Surrogate-model predictions

| Formula | Theory | Work of separation [J/m²] |
|---|---|---|
| cubic LaMg2(110) deposited on tetragonal Sn(100) | ML-r2SCAN+rVV10 | 2.06 |